Compound  Space group  Method  Debye sound velocity vD [km/s]
PAs2O7  I-42m  ML-r²SCAN+U  3.50
Zr3Hg2In  P4/mmm  ML-r²SCAN  2.44
La4NbRh5  P4/mmm  ML-r²SCAN  1.72
HoGeTeO5F  P-1  ML-r²SCAN  2.94